Estimated by a model fitted to DFT

Compound	Method	Remark	Work of separation [J/m²]
cubic FeRh(100) on a cubic GeTe(100) substrate	ML-predicted r2SCAN+rVV10	this method failed a lab check: work of separation	2.3
Ca(111)/KTaO3(110) stack	ML-predicted r2SCAN+rVV10	this method failed a lab check: a work of adhesion's change between two substrates	1.4
orthorhombic antiperovskite Sr3SiO(001) on a tetragonal AlInAs2(112) [zincblende (110)] substrate	ML-predicted r2SCAN+rVV10	-	1.2
tetragonal Ni2B(101) on a body-centered tetragonal In(101) substrate	ML-predicted r2SCAN+rVV10	-	2.7
CrB-type NiB(111) on a tetragonal LaOCl(001) substrate	ML-predicted r2SCAN+rVV10	this method failed a lab check: work of separation	0.4
Co(0001)/Mo2N(101) stack	ML-predicted r2SCAN+rVV10	this method has passed no lab check, and failed one on pairs that react	3.6
tetragonal Ta4N5(001) on a cubic ZrN(100) substrate	ML-predicted r2SCAN+rVV10	-	2.8
Fddd Ag2SO4(001) on Cmcm InI(010)	ML-predicted r2SCAN+rVV10	-	0.5